# Surrogate-model predictions for materials that may not exist

When Ba5 F1 O12 Pb3 (space group P6₃/m) is calculated with ML-r2SCAN+U (remark: without LO-TO splitting), the maximum zone-center phonon frequency (no LO-TO splitting) is 731 cm⁻¹.
When amorphous Ge21Sb4S54Te21 is calculated with ML-r2SCAN with HSE06's shift (remark: a learned potential made the glass; this method failed a lab check), the estimated optical band gap (Tauc) is 1.4 eV.
We ran ML-DFT-PBEsol on Hg3 Se2 Te1 (space group Imm2) and found that its incompressibility is 48 GPa.
When a (11-23)-oriented surface of O2 P4 Th9 (space group P-3c1) is calculated with ML-RPBE, the DFT (RPBE) adsorption energy for H* is -0.9 eV.